ML-HSE06 hybrid DFT gives an antimony-site vacancy (VSb) in CdAlSbTe (R3m) (remark: further charges may be stable) a (0/-) CTL above the VBM of 0.73 eV.
ML-r2SCAN+rVV10 predicts that MgAl2SSe3 (Pnma) has a shear modulus μ of 25.0 GPa.
ML-r2SCAN+rVV10 predicts that Sr5MgCd2TeP10 (Pbam) has a hole eff. mass of 0.74 m_0.
ML-HSE06 hybrid DFT predicts that melt-quenched amorphous silicon lanthanum aluminum tantalum oxide (La/(Si+La+Al+Ta) = 0.28, Al/(Si+La+Al+Ta) = 0.14, Ta/(Si+La+Al+Ta) = 0.06) (remark: a learned potential made the glass) has an estimated Eg including tail states of 5.64 eV.
ML-r2SCAN with HSE06 band edges predicts that Fe3Si on Si(111), with segregated Ag (remark: this method failed a lab check) has a Schottky barrier height for electrons of 0.45 eV.
ML-r2SCAN meta-GGA predicts that a RhSb/a-HfO2 stack, interfacial oxygen 4.5 nm⁻² (remark: a learned potential made the glass; this method failed a lab check) has an effective work function of 5.39 eV.
ML-r2SCAN meta-GGA predicts that SnSc4O7 (Pmn2_1) has a high-frequency dielectric constant of 4.84.
ML-r2SCAN meta-GGA gives the (001) surface of MgPd6Te (P4/mmm) an E_vac − EF of 4.62 eV.